Surrogate-model predictions

tetragonal WSi₂(101)/trigonal Sc₂C(011̄1) stack by ML-estimated r2SCAN+rVV10 => work per unit area to separate the interface into two free surfaces 2.68 J m-2
Pnma PtGe(011) on Cmcm YGe(111) by ML-estimated r2SCAN+rVV10 => work per unit area to separate the interface into two free surfaces 1.86 J m-2
R-3m RbTmS2(0001) on C2/c GdNbO4(010) by ML-estimated r2SCAN+rVV10 => work per unit area to separate the interface into two free surfaces 0.3 J m-2
Co(0001)/BaWO₄(101) (scheelite type) by ML-estimated r2SCAN+rVV10 (remark: this method failed a lab check: a work of adhesion's change between two substrates) => reversible work per unit area to separate the interface into two free surfaces 0.55 J m-2
cubic MgAu(111)/orthorhombic La₂TiO₅(001) stack by ML-estimated r2SCAN+rVV10 (remark: this method failed a lab check: work of separation) => work per unit area to separate the interface into two free surfaces 1.59 J m-2
In(101)/Ta₂O₅(100) (B-type pentoxide type) by ML-estimated r2SCAN+rVV10 (remark: this method failed a lab check: a work of adhesion's change between two substrates) => reversible work per unit area to separate the interface into two free surfaces 0.54 J m-2
rock-salt PaAs(100)/L12 CuAu₃(100) stack by ML-estimated r2SCAN+rVV10 => work per unit area to separate the interface into two free surfaces 2.3 J m-2
monoclinic Sr₂Ru₃O₁₀(100)/L12 HfIr₃(111) stack by ML-estimated r2SCAN+rVV10 => work per unit area to separate the interface into two free surfaces 2.32 J m-2
tetragonal CoSn₂(100)/orthorhombic PdGe(111) stack by ML-estimated r2SCAN+rVV10 => work per unit area to separate the interface into two free surfaces 2.04 J m-2
bcc W(110)/cubic InSb(100) stack by ML-estimated r2SCAN+rVV10 (remark: this method failed a lab check: work of separation) => work per unit area to separate the interface into two free surfaces 2.55 J m-2
orthorhombic SrZrO₃(001)/cubic CoCr₂O₄(110) stack by ML-estimated r2SCAN+rVV10 => work per unit area to separate the interface into two free surfaces 2.94 J m-2
hcp Os(0001)/monoclinic SrBi₂O₄(100) stack by ML-estimated r2SCAN+rVV10 (remark: this method failed a lab check: work of separation) => work per unit area to separate the interface into two free surfaces 1.1 J m-2
L21 Co₂FeAl(111)/hexagonal NbB₂(112̄0) stack by ML-estimated r2SCAN+rVV10 => work per unit area to separate the interface into two free surfaces 4.2 J m-2
AlB2-type ThNi₂(0001)/orthorhombic VB(001) stack by ML-estimated r2SCAN+rVV10 => work per unit area to separate the interface into two free surfaces 5.61 J m-2
cubic HoTl(110)/tetragonal BaMoO₄(101) stack by ML-estimated r2SCAN+rVV10 (remark: this method failed a lab check: work of separation) => work per unit area to separate the interface into two free surfaces 1.01 J m-2
half-Heusler YPtSb(100)/orthorhombic P(010) stack by ML-estimated r2SCAN+rVV10 => work per unit area to separate the interface into two free surfaces 1.02 J m-2